Machine-learning estimates, not calculations

Crystal & Functional & Ideal work of separation (W_sep) [J m⁻²] \\
\hline
IrGe4(0001) on a dysprosium(0001) substrate & ML-estimated r²SCAN+rVV10 & 3.48 \\